Machine-learning estimates, not calculations

{"formula": "o-HfO2", "sg": "Pca21", "case": "Ca on the Hf sublattice with one Ta atom in place of a host Hf atom as its nearest neighbour", "xc": "surrogate HSE06", "binding energy (positive if they attract) (Fermi level at the conduction band's bottom) [eV]": -1.26}
{"formula": "wurtzite ZnO", "case": "complex of substitutional La on the Zn sublattice and a Zn atom at an interstitial site", "xc": "estimated HSE06", "complex binding energy, La_Zn(+1) + Zn_i(+2) + 2 e⁻ → La_Zn–Zn_i(+1) [eV]": -0.3}
{"formula": "β-Ga2O3", "sg": "C2/m", "case": "Ge-on-Ga substitution and Si at a site normally held by O side by side", "xc": "ML-estimated HSE06", "binding energy of the neutral pair [eV]": 1.61}
{"formula": "wurtzite GaN", "case": "complex of lanthanum substituting for gallium and lithium in place of one gallium atom", "xc": "ML-HSE06", "binding energy (positive if they attract) (Fermi level at the conduction band's bottom) [eV]": 0.28}
{"formula": "zinc-blende ZnTe", "case": "nearest-neighbor pair of a V_Zn vacancy and C on the Zn site", "xc": "ML-predicted HSE06", "energy gain upon C_Zn(0) + v_Zn(-2) → C_Zn–v_Zn(-2) [eV]": 0.26}
{"formula": "wurtzite BeO", "case": "C on Be's site next to a vacancy of Be", "xc": "ML-predicted HSE06", "binding energy (positive if they attract) (C_Be(-2) + v_Be(-2) → C_Be–v_Be(-4)) [eV]": -1.16}
{"formula": "rutile SnO2", "case": "B on Sn's site next to Sr on Sn's site", "xc": "ML-predicted HSE06", "fixed-charge binding energy (q = -2) [eV]": 1}
{"formula": "wurtzite AlN", "case": "Ca_Al substitutional defect adjacent to the Mn_i defect", "xc": "surrogate HSE06", "binding energy with pair and constituents neutral [eV]": 3.21}
{"formula": "cubic Y2O3", "sg": "Ia-3", "case": "F at a site normally held by O immediately neighbouring C occupying one O site", "xc": "ML-estimated HSE06", "binding energy (positive if they attract) (C_O(+6) + F_O(+1) → C_O–F_O(+7)) [eV]": -1.65}
{"formula": "hexagonal La2O3", "case": "Ga_La-Zn_La complex", "xc": "surrogate HSE06", "association energy for Ga_La(0) + Zn_La(-1) → Ga_La–Zn_La(-1) [eV]": 0.31}
{"formula": "rhombohedral LaAlO3", "case": "C on O's site next to Ta on Al's site", "xc": "estimated HSE06", "binding energy (positive if they attract) (C_O(-2) + Ta_Al(0) → C_O–Ta_Al(-2)) [eV]": 0.61}
{"formula": "low quartz (SiO2)", "case": "Na substituting for Si beside B at a Si site", "xc": "ML-estimated HSE06", "binding energy of the pair in charge state +1 [eV]": 2.32}